ML estimates for possibly hypothetical materials:

Calculations on the (Co_Pu + Pu_Co) defect complex in Co₂Pu (#227) (charge: 0) with ML-DFT-r2SCAN yield a swap energy ΔE_swap for two nearby atoms of 2.30 eV. With ML-DFT-r2SCAN, we obtain for the (Pd_Ga + Ga_Pd) defect complex in GaPdNa₈ (#129) (charge: 0) a swap energy ΔE_swap for two nearby atoms of 0.25 eV. Calculations on the (Cu_C + C_Cu) defect complex in CuC₂S₄ (#227) (charge: 0) with ML-DFT-r2SCAN yield a swap energy ΔE_swap for two nearby atoms of 1.68 eV. Calculations on the (Al_In + In_Al) defect complex in AlIn₅Sr₆ (#65) (charge: 0) with ML-DFT-r2SCAN yield a swap energy ΔE_swap for two nearby atoms of 0.00 eV. With ML-DFT-r2SCAN, we obtain for the (Pt_Hf + Hf_Pt) defect complex in Pt₂HfP₂ (#164) (charge: 0) a swap energy ΔE_swap for two nearby atoms of 3.10 eV. Calculations on Cd and Mg on each other's sites in MgCdSn2P4 (I-4) (charge: 0) with ML-DFT-r2SCAN yield a swap energy ΔE_swap for two nearby atoms of -0.05 eV. Calculations on the (Li_Te + Te_Li) defect complex in Y₃LiNaTe₂Se₃ (#160) (charge: 0) with ML-r²SCAN+rVV10 yield a swap energy ΔE_swap for two nearby atoms of 2.74 eV. With ML-DFT-r2SCAN, we obtain for the (Ni_W + W_Ni) defect complex in WNi₃O₆ (#205) (charge: 0) a swap energy ΔE_swap for two nearby atoms of 3.67 eV. Calculations on the (Pt_As + As_Pt) defect complex in RhPdAsPt (#99) (charge: 0) with ML-DFT-r2SCAN yield a swap energy ΔE_swap for two nearby atoms of 1.83 eV. Calculations on the (Ga_Nb + Nb_Ga) defect complex in D022 Ga₃Nb (charge: 0) with ML-DFT-r2SCAN yield a swap energy ΔE_swap for two nearby atoms of 3.60 eV. Calculations on Se and Ta on each other's sites in Ta6Se (C2/c) (charge: 0) with ML-DFT-r2SCAN yield a swap energy ΔE_swap for two nearby atoms of 2.19 eV. Calculations on the (Nb_Mo + Mo_Nb) defect complex in Mo₅Nb₇ (#123) (charge: 0) with ML-DFT-r2SCAN yield a swap energy ΔE_swap for two nearby atoms of 0.03 eV. With ML-DFT-r2SCAN, we obtain for Cu and Be on each other's sites in CuBe3 (P63/mmc) (charge: 0) a swap energy ΔE_swap for two nearby atoms of 0.35 eV. Calculations on the (Ru_Ga + Ga_Ru) defect complex in Ga₃Ru₄As₃ (#21) (charge: 0) with ML-r²SCAN+rVV10 yield a swap energy ΔE_swap for two nearby atoms of 2.39 eV. Calculations on Au/Ce site exchange in CeAuGa3 (I4mm) (charge: 0) with ML-DFT-r2SCAN yield a swap energy ΔE_swap for two nearby atoms of 3.02 eV. With ML-DFT-r2SCAN, we obtain for the (Zr_Si + Si_Zr) defect complex in Fe₉NbZr₂Si₆ (#8) (charge: 0) a swap energy ΔE_swap for two nearby atoms of 2.19 eV.